Calculated results with some random noise added

At the approximate HSE06 level, the Mg–F complex (Mg_In–F_O) in bixbyite indium(III) oxide in Ia3̄ shows a pair binding energy for F_O⁺¹ + Mg_In⁰ -> (F_O-Mg_In)⁺¹ (isolated defects minus complex) of 0.14 eV.

At the approximate HSE06 level, Y on Ge's site next to a vacancy of O in α-quartz GeO2 in P3121 (remark: a lower state of Y_Ge–v_O(+2) may be missing; Y_Ge can rearrange into a lower defect; the host may rearrange around Y_Ge(+2); a lower state of Y_Ge(+2) may be missing) shows a pair binding energy for Fermi level at the host's own trapped hole's level (isolated defects minus complex) of 0.43 eV.

At the approximate HSE06 level, the N–B complex (N_O–B_Si) in hafnium orthosilicate in I4₁/amd shows a pair binding energy for neutral pair from neutral constituents (isolated defects minus complex) of 1.77 eV.

At the approximate HSE06 level, the vacancy–Sc complex (Vac_Si–Sc_Si) in 4H-silicon carbide in P6₃mc (remark: Sc_Si–v_Si(0) can rearrange into a lower defect; the host may rearrange around Sc_Si–v_Si(0); Sc_Si–v_Si can rearrange into a lower defect; v_Si can rearrange into a lower defect) shows a pair binding energy for Sc_Si⁰ + Vac_Si⁰ -> (Sc_Si-Vac_Si)⁰ (isolated defects minus complex) of 0.47 eV.

According to approximate HSE06, the Al–Al complex (Al_La–Al_La) in hexagonal lanthana (remark: some electrons of Al_La–Al_La(-2) may be the host's own) has a pair binding energy for Al_La⁻¹ + Al_La⁻¹ -> (Al_La-Al_La)⁻² (isolated defects minus complex) of -0.03 eV.

At the approximate HSE06 level, Fe on Ga's site next to Zn on Ga's site in wurtzite GaN in P63mc shows a pair binding energy for Fe_Ga⁰ + Zn_Ga⁰ -> (Fe_Ga-Zn_Ga)⁰ (isolated defects minus complex) of -0.14 eV.

According to approximate HSE06, the Sb–Al complex (Sb_Sn–Al_Sn) in rutile stannic oxide in P4₂/mnm has a pair binding energy for Al_Sn⁻¹ + Sb_Sn⁺¹ -> (Al_Sn-Sb_Sn)⁰ (isolated defects minus complex) of 1.15 eV.

According to approximate HSE06, the S–Al complex (S_O–Al_Ga) in β-gallium(III) oxide has a pair binding energy for neutral pair from neutral constituents (isolated defects minus complex) of -0.3 eV.

According to approximate HSE06, the Na–B complex (Naᵢ–B_Si) in diamond cubic silicon has a pair binding energy for neutral pair from neutral constituents (isolated defects minus complex) of 1.91 eV.

At the approximate HSE06 level, Al on Zr's site next to Y on Zr's site in monoclinic ZrO2 in P21/c (remark: the host may rearrange around Al_Zr–Y_Zr(0)) shows a pair binding energy for neutral pair from neutral constituents (isolated defects minus complex) of 1.69 eV.

At the approximate HSE06 level, the Hf–Al complex (Hf_Si–Al_Si) in quartz (silicon dioxide) in P3₂21 shows a pair binding energy for neutral pair from neutral constituents (isolated defects minus complex) of 0.38 eV.

At the approximate HSE06 level, the La–Al complex (La_Hf–Al_Hf) in o-hafnia in Pca2₁ (remark: the host may rearrange around Al_Hf–La_Hf(0)) shows a pair binding energy for neutral pair from neutral constituents (isolated defects minus complex) of 2.61 eV.

According to approximate HSE06, the H–Si complex (Hᵢ–Si_Ga) in cubic gallium(III) arsenide has a pair binding energy for neutral pair from neutral constituents (isolated defects minus complex) of 2.21 eV.

At the approximate HSE06 level, Si on Hf's site next to interstitial O in HfZrO4 in Pc (an ordered alloy) (remark: the host may rearrange around O_i(+2)) shows a pair binding energy for Fermi level at the host's own trapped hole's level (isolated defects minus complex) of 0.92 eV.

According to approximate HSE06, In on Ge's site next to a vacancy of Ge in diamond-cubic Ge in Fd-3m has a pair binding energy for neutral pair from neutral constituents (isolated defects minus complex) of 1.46 eV.

According to approximate HSE06, the O–C complex (O_N–C_N) in 2H-aluminum nitride has a pair binding energy for neutral pair from neutral constituents (isolated defects minus complex) of 4.59 eV.

According to approximate HSE06, the vacancy–B complex (Vac_Ge–B_Ge) in zinc-blende SiGe (ordered alloy phase) (remark: B_Ge–v_Ge(0) can rearrange into a lower defect; v_Ge(0) can rearrange into a lower defect) has a pair binding energy for neutral pair from neutral constituents (isolated defects minus complex) of 0.69 eV.

According to approximate HSE06, the Zn–Na complex (Znᵢ–Na_Zn) in wurtzite zinc(II) oxide (remark: Na_Zn–Zn_i(+1) has rearranged away from the named sites; a level of Na_Zn may be missing) has a pair binding energy for n-type limit, E_F = E_c (isolated defects minus complex) of 2.45 eV.

At the approximate HSE06 level, the H–vacancy complex (Hᵢ–Vac_As) in c-boron arsenide (remark: v_As–H_i(0) can rearrange into a lower defect; v_As–H_i can rearrange into a lower defect; v_As(0) can rearrange into a lower defect) shows a pair binding energy for Vac_As⁰ + Hᵢ⁰ -> (Vac_As-Hᵢ)⁰ (isolated defects minus complex) of 4.21 eV.

At the approximate HSE06 level, the N–Mo complex (N_S–Mo_W) in 2H-tungsten disulphide in P6₃/mmc shows a pair binding energy for neutral pair from neutral constituents (isolated defects minus complex) of -0.29 eV.

According to approximate HSE06, the vacancy–Cl complex (Vac_Zn–Cl_Te) in cubic zinc telluride has a pair binding energy for Cl_Te⁺¹ + Vac_Zn⁻² -> (Cl_Te-Vac_Zn)⁻¹ (isolated defects minus complex) of 1.16 eV.

At the approximate HSE06 level, C on As's site next to Te on As's site in zinc-blende AlAs in F-43m shows a pair binding energy for E_F = E_v + E_g/2 (isolated defects minus complex) of 0.72 eV.

According to approximate HSE06, Be on C's site next to O on C's site in C in Fd-3m has a pair binding energy for Be_C⁰ + O_C⁺¹ -> (Be_C-O_C)⁺¹ (isolated defects minus complex) of 4.8 eV.

At the approximate HSE06 level, the S–O complex (S_N–O_N) in c-boron nitride shows a pair binding energy for p-type limit, E_F = E_v (isolated defects minus complex) of -0.93 eV.

At the approximate HSE06 level, the Se–S complex (Se_P–S_P) in zinc-blende indium(III) phosphide shows a pair binding energy for S_P⁺¹ + Se_P⁺¹ -> (S_P-Se_P)⁺² (isolated defects minus complex) of -0.04 eV.

According to approximate HSE06, a vacancy of Ti next to interstitial H in tetragonal SrTiO3 in I4/mcm (remark: sensitive to the host's soft mode; the perfect host can distort, which the reference lacks; the host may rearrange around v_Ti–H_i(+1); the host may rearrange around v_Ti(0); v_Ti can rearrange into a lower defect) has a pair binding energy for Vac_Ti⁰ + Hᵢ⁺¹ -> (Vac_Ti-Hᵢ)⁺¹ (isolated defects minus complex) of 1.73 eV.

According to approximate HSE06, the P–C complex (P_Si–C_N) in sinoite (disilicon dinitride oxide) has a pair binding energy for C_N⁻¹ + P_Si⁻¹ -> (C_N-P_Si)⁻² (isolated defects minus complex) of -0.32 eV.

According to approximate HSE06, the O–C complex (Oᵢ–C_Si) in beta-silicon nitride in P6₃/m (remark: some electrons of C_Si–O_i(-6) may be the host's own; C_Si–O_i(-6) may not be converged; C_Si–O_i can rearrange into a lower defect; C_Si(-4) can rearrange into a lower defect; some electrons of C_Si(-4) may be the host's own; C_Si(-4) may not be converged; the host may rearrange around O_i(-2)) has a pair binding energy for C_Si⁻⁴ + Oᵢ⁻² -> (C_Si-Oᵢ)⁻⁶ (isolated defects minus complex) of -1.2 eV.

At the approximate HSE06 level, P on S's site next to a vacancy of S in 2H-MoS2 in P63/mmc shows a pair binding energy for neutral pair from neutral constituents (isolated defects minus complex) of 0 eV.

According to approximate HSE06, the O–W complex (Oᵢ–W_In) in IGZO in P2/m (ordered alloy phase) (remark: W_In(+3) may not be converged) has a pair binding energy for p-type limit, E_F = E_v (isolated defects minus complex) of -0.53 eV.